Machine-learning estimates, not calculations

| Crystal | Functional | Remark | Work of separation [J/m^2] |
|---|---|---|---|
| orthorhombic V3B4(001)/cubic TbNiSb(100) interface | ML-predicted r²SCAN+rVV10 | this method failed a lab check: work of separation | 3.07 |
| cubic Ca(110)/trigonal SiO2(01-11) interface | ML-predicted r²SCAN+rVV10 | this method failed a lab check: work of separation | 2.36 |